Rough figures, taken from calculations and perturbed at random

Task: estimate the approximate HSE06 result for a vacancy on the Si sublattice in the first coordination shell of the Si monovacancy in silicon (remark: at or just beyond a band edge in HSE06).
Answer: thermodynamic charge transition level (+2/+1) from the valence band 0.26 eV

Q: What does approximate HSE06 give for a Si_Al substitution next to a Ti_Al substitution in α-Al2O3?
A: The binding energy in the neutral charge state is 2.01 eV.

Task: estimate the approximate HSE06 result for Sn on Hf's site next to Sr on Hf's site in monoclinic HfO2 (remark: some electrons of Sn_Hf–Sr_Hf(-4) may be the host's own).
Answer: binding energy (positive if they attract) (Sn_Hf(-2) + Sr_Hf(-2) → Sn_Hf–Sr_Hf(-4)) -0.64 eV

Task: estimate the approximate HSE06 result for the 1NN complex of the In-on-Ga substitution with a single N atom replacing As in zinc-blende GaAs (F-43m).
Answer: binding energy (positive if they attract) (between neutral defects) -0.18 eV

Task: estimate the approximate HSE06 result for the Ti_Zr substitutional defect paired with Ge occupying one Zr site at nearest-neighbour distance in monoclinic ZrO2.
Answer: ε(+1/0) − E_V 1.09 eV